Surrogate-model predictions

[ML-HSE06] rhombohedral LaAlO3 (space group R-3c), 1NN complex of the Cu-on-Al substitution with a single O atom replacing La (remark: shallow levels aren't counted): depth of the -2/-3 level below the CBM = 2.22 eV
[surrogate HSE06] HfSiO4, Ar_i [-2], zircon-type: diffusion barrier = 0.59 eV